{"compound": "LuBiO3", "space_group": "Pnma", "method": "ML-r2SCAN", "hole-polaron mass m_pol [mₑ]": 2.84}